Machine-learning estimates, not calculations

Task: estimate the surrogate r2SCAN+rVV10 result for Fm-3m Th(100) on I4/mmm Pt2Si(101).
Answer: work of separation per unit area 3.72 J/m^2

Q: What does surrogate r2SCAN+rVV10 give for the interface between NiAl(110) and fluorite-structured PbF₂(110) (remark: this method failed a lab check: a work of adhesion's change between two substrates)?
A: The interface separation energy is 0.9 J/m^2.

Task: estimate the surrogate r2SCAN+rVV10 result for tetragonal WSi₂(110) covered by cubic Pd₃Sn(110).
Answer: work of separation per unit area 3.74 J/m^2

Q: What does surrogate r2SCAN+rVV10 give for trigonal MgI₂(0001) covered by orthorhombic Ag₃PS₄(010)?
A: The work of separation per unit area is 0.23 J/m^2.